Surrogate-model predictions for known or invented materials (not first-principles results)

[an ML model of a dielectric-dependent hybrid with spin–orbit coupling] junction between NaSbO₃ and Na₀.₅Ag₀.₅TaO₃ on LaAlO₃(001) (remark: this method failed a lab check): valence band step from Na₀.₅Ag₀.₅TaO₃ to NaSbO₃ = -1.70 eV
[ML-r2SCAN] orthorhombic Al₂SrKI₉ (No. 20): bulk modulus B = 8.6 GPa
[ML-HSE06 with spin–orbit coupling] junction between InGaP (In content 18.75%) and InAlAs (In content 12.5%) on AlAs(001) (remark: this method failed a lab check): valence band step from In₀.₁₂₅Al₀.₈₇₅As to In₀.₁₈₇₅Ga₀.₈₁₂₅P = 0.10 eV
[ML-r2SCAN+rVV10] cubic BiSnIn (No. 216): enthalpy of formation = 0.12 eV atom⁻¹
[ML-r2SCAN] WPtGa (P63/mmc), (10-12) surface: work function = 4.83 eV
[ML-r2SCAN] monoclinic ordered V₃Ga₀.₅In₀.₅ (No. 12): unscreened plasma frequency = 1.65 eV
[ML-HSE06] rhombohedral MoCo₃Se₄S₄ (No. 148): estimated bandgap = 0.00 eV
[ML-r2SCAN+rVV10] RaNdAsO (Pmc21): enthalpy of formation = -2.22 eV atom⁻¹
[an ML model of the study of adsorption in HSE06+D4 (starting from r2SCAN's structures)] CaNi2P2 (I4/mmm), (103) surface: ΔE_ads(CO) at the HSE06-D4 level = -1.26 eV
[ML-r2SCAN+rVV10] (1 1 0)-oriented tetragonal ordered In₀.₅Al₀.₅Se surface (No. 122): ionisation energy = 5.44 eV
[ML-r2SCAN] cubic ZnSnRuGe (No. 216): estimated bandgap = 0.00 eV
[ML-r2SCAN+rVV10] Cu₃Au(111) deposited on BeAl₂O₄(101) (remark: this method failed a lab check): work of separation = 1.07 J/m2
[ML-r2SCAN+rVV10 with HSE06 band edges] Zn(101̄0) contact to ML MoS₂ (remark: this method failed a lab check): n-type SBH = 0.47 eV
[ML-r2SCAN+rVV10 with HSE06 band edges] Pm-3m ScAl3(100) on F-43m GaSb(110) (remark: this method failed a lab check): n-type SBH = 0.45 eV
[ML-r2SCAN+rVV10] monoclinic Cd₂HgTe₃ (No. 9), neutral Te monovacancy (V_{Te}), Te-rich growth conditions: formation enthalpy = 1.92 eV
[ML-r2SCAN+rVV10 with HSE06 band edges] monoclinic GaCuTeS (No. 9), Cu-on-Ga antisite defect (Cu_{Ga}) (remark: further charges may be stable): transition level ε(−/0) measured from the VBM = 0.19 eV